Rough figures, taken from calculations and perturbed at random

According to approximate HSE06, a Ca–C defect pair (Ca_Zr–C_O) in monoclinic ZrO2 has a transition level (4-/2-) below E_c of 1.57 eV. According to approximate HSE06, Pd on Si's site next to interstitial H in diamond cubic Si (space group Fd-3m) has a binding energy E_b (neutral pair from neutral constituents, positive if bound) of 1.77 eV. At the approximate HSE06 level, a vacancy–Cl defect pair (Vac_C–Cl_C) in 4H-SiC (remark: Cl_C–v_C(-1) has rearranged away from the named sites) shows a binding energy E_b (Fermi energy at the conduction band edge, positive if bound) of 2.18 eV. According to approximate HSE06, a vacancy–Al defect pair (Vac_O–Al_Hf) in monoclinic HfO2 has a double donor level (+/2+) above E_v of 0.6 eV. According to approximate HSE06, a F–Be defect pair (F_i–Be_Ga) in GaN (remark: Be_Ga–F_i can rearrange into a lower defect; F_i can rearrange into a lower defect) has a binding energy E_b ((Be_Ga-F_i)[0] from Be_Ga[-] + F_i[+], positive if bound) of 2.03 eV. According to approximate HSE06, Si on Al's site next to interstitial H in alpha-Al2O3 (space group R-3c) has a binding energy E_b ((Si_Al-H_i)[2+] from Si_Al[+] + H_i[+], positive if bound) of -0.67 eV. At the approximate r2SCAN level, Vac_As-mediated Te_As diffusion in GaAs (q = +2) (remark: The guest and the vacancy have formal charges of one sign, so they may repel, and be kept together only by the definition; The lowest form's or the saddle's largest moves, in the smaller cell and then in HSE06, add up to over 0.8 Å, so HSE06's value is less sure) shows a migration barrier for 3D percolation of 2.55 eV.